Output of a DFT surrogate for known or invented materials.

Calculations on BaPaIrO6 [P312] with ML-r²SCAN yield a valence-band hole effective mass within the ab plane of 5.2 mₑ.

With ML-r²SCAN, we obtain for Fr$_3$Mg$_2$H$_7$ [I4/mmm, No. 139] a valence-band hole effective mass within the ab plane of 0.98 mₑ.

Calculations on PbNi(SeO4)2 [R-3] with ML-r2SCAN+U yield a valence-band hole effective mass within the ab plane of 3.5 mₑ.

Calculations on Pb2AgTlCl6 [R3] with ML-r2SCAN+rVV10 yield a valence-band hole effective mass within the ab plane of 2.76 mₑ.